"Pr2Sr2O5","ML-estimated electron affinity χ","0.65 eV"